Estimates, from a fitted model

Columns: ML-estimated thermal conductivity [W/(m K)]; ML-estimated energy of formation [eV/atom]
Cs2HfBr6: 0.54, -1.98
Zn₀.₉Mg₀.₁Se: 5.3, -0.92
CsLi₅Te₃: 1.60, -1.19
CsRb5Te3 (space group P42/mnm): 0.99, -1.19
MgCW2O9: 2.47, -2.19
Zr₀.₂Ti₀.₈C: 34.1, -0.97
SrMg₁₂: 38.8, -0.04
Rb₂TiO₃ (rubidium metatitanate): 1.51, -2.65
rhombohedral PSnTe₃ (space group R-3, No. 148): 0.90, -0.11
Be₀.₁₁Hg₀.₈₉Se: 0.68, -0.29
CsPrCdFeTe4: 0.64, -0.95
In₀.₉₉Al₀.₀₁N: 61, -0.10
AlSi₁.₆₂Ge₀.₃₈HO₆: 3.28, -2.80
NdLiTeO₅: 2.47, -2.38
SrAg2O2: 1.39, -1.33
Nb₀.₈₅₆Ta₀.₂₁₄Te₂: 2.34, -0.51
Ba4Y3GaP6O25: 1.85, -3.22
NaO₈ScSi₃: 2.26, -3.23
NaFe(OH)3·3H2O: 1.73, -1.19
P₂SeSI₂: 1.36, -0.17
YZn4.8Bi0.2: 21.4, -0.36
Rh1.22Te1.92La0.08: 4.82, -0.50
Sn₀.₁₇SPb₀.₈₃: 0.73, -0.49
CaBi2Sb2: 9.0, -0.44
NdNiSb: 6.1, -0.96
BiRbSiTe4: 0.435, -0.43
GdNaSe₂: 2.19, -1.90
K₅ErMoBr₆Cl₆: 0.60, -1.88
cubic MnNiP (space group F-43m, No. 216): 9.4, -0.58
Rb₄Sm₆Te₂Se₁₃: 0.86, -1.70
Ho₂Se₃ (holmium(III) selenide): 1.98, -2.10
Ba₄DyB₃O₁₀: 1.50, -3.21